Machine-learning estimates, not calculations

* bixbyite yttrium oxide, H interstitial neighboring a Li interstitial: ML-DFT-HSE06 (remark: shallow levels aren't counted) (2+/0) thermodynamic transition level above the valence band edge 3.16 eV
* θ-Al2O3 [C2/m], Mg on Al's site next to interstitial Ni: ML-predicted DFT-HSE06 (remark: shallow levels aren't counted) (+/0) thermodynamic transition level above the valence band edge 2.83 eV
* silicon (Si), substitutional Ag atom neighboring a substitutional Te atom: ML-predicted DFT-HSE06 (remark: shallow levels aren't counted) (+/0) thermodynamic transition level above the valence band edge 0.41 eV
* low quartz (silica), O-site I neighboring a N interstitial: ML-predicted DFT-HSE06 (remark: shallow levels aren't counted) (3+/2+) thermodynamic transition level above the valence band edge 0.01 eV
* HZO (HfZrO₄) [Pc, monoclinic], O-site N neighboring a K interstitial, an ordered alloy: ML-DFT-HSE06 (remark: shallow levels aren't counted) (4+/2+) thermodynamic transition level above the valence band edge 1.55 eV
* BN [F-43m], Br on N's site next to Sn on B's site: ML-estimated DFT-HSE06 (remark: shallow levels aren't counted) (3+/+) thermodynamic transition level above the valence band edge 2.95 eV
* gallium arsenide (GaAs), Ga-site Mg neighboring Ga-site W: estimated DFT-HSE06 (remark: shallow levels aren't counted) (2+/+) thermodynamic transition level above the valence band edge 0.42 eV
* monoclinic hafnium oxide, Hf-site Lu neighboring Hf-site Sn: ML-estimated DFT-HSE06 (remark: shallow levels aren't counted) (+/0) thermodynamic transition level above the valence band edge 0.24 eV
* fluorite calcium fluoride, Be interstitial neighboring a K interstitial: surrogate DFT-HSE06 (remark: shallow levels aren't counted) (3+/+) thermodynamic transition level above the valence band edge 6.06 eV
* InGaZnO4 [P2/m], O on Zn's site next to Ta on Ga's site, an ordered alloy: ML-DFT-HSE06 (remark: shallow levels aren't counted) (3+/2+) thermodynamic transition level above the valence band edge 0.8 eV
* aluminum nitride (AlN), Al-site Ga neighboring Al-site Nb: ML-predicted DFT-HSE06 (remark: shallow levels aren't counted) (−/2−) thermodynamic transition level above the valence band edge 5.56 eV
* 4H-silicon carbide, Si-site La neighboring a Li interstitial: estimated DFT-HSE06 (remark: shallow levels aren't counted) (+/0) thermodynamic transition level above the valence band edge 0.67 eV
* CuAu-I ordered As₂GaIn, Ga-site Al neighboring Ga-site Ta, an ordered alloy: ML-predicted DFT-HSE06 (remark: shallow levels aren't counted) (+/0) thermodynamic transition level above the valence band edge 0.61 eV
* cubic scandium oxide, O-site Cl neighboring O-site F: estimated DFT-HSE06 (remark: shallow levels aren't counted) (4+/2+) thermodynamic transition level above the valence band edge 0.05 eV
* zincblende GeSi [F4̄3m, cubic], Si-site Mn neighboring a Si monovacancy, an ordered alloy: estimated DFT-HSE06 (remark: shallow levels aren't counted) (−/2−) thermodynamic transition level above the valence band edge 0.8 eV
* β-gallium oxide, Ga-site Mo neighboring a Li interstitial: ML-DFT-HSE06 (remark: shallow levels aren't counted) (2+/+) thermodynamic transition level above the valence band edge 2.72 eV
* gallium nitride (GaN), Ga-site P neighboring a Li interstitial: surrogate DFT-HSE06 (remark: shallow levels aren't counted) (3+/+) thermodynamic transition level above the valence band edge 2.27 eV
* 2H-WSe2 [P63/mmc], interstitial Cu next to interstitial O: estimated DFT-HSE06 (remark: shallow levels aren't counted) (+/−) thermodynamic transition level above the valence band edge 0.82 eV
* sinoite (disilicon dinitride oxide), F interstitial neighboring a K interstitial: ML-predicted DFT-HSE06 (remark: shallow levels aren't counted) (+/0) thermodynamic transition level above the valence band edge 0.38 eV
* zinc selenide (ZnSe), Se-site Cl neighboring Zn-site Sc: ML-predicted DFT-HSE06 (remark: shallow levels aren't counted) (2+/0) thermodynamic transition level above the valence band edge 2.2 eV
* wurtzite ZnO [P63mc], Sn on Zn's site next to interstitial O: ML-DFT-HSE06 (remark: shallow levels aren't counted) (2+/+) thermodynamic transition level above the valence band edge 2 eV
* rutile titanium dioxide, Ti-site Al neighboring Ti-site Y: ML-DFT-HSE06 (remark: shallow levels aren't counted) (0/2−) thermodynamic transition level above the valence band edge 0.69 eV
* rutile germanium dioxide, Ge-site Sb neighboring Ge-site Zn: ML-DFT-HSE06 (remark: shallow levels aren't counted) (+/0) thermodynamic transition level above the valence band edge 0.44 eV
* bixbyite indium oxide [Ia3̄, cubic], In-site Hf neighboring In-site Na: ML-DFT-HSE06 (remark: shallow levels aren't counted) (2+/+) thermodynamic transition level above the valence band edge 0.04 eV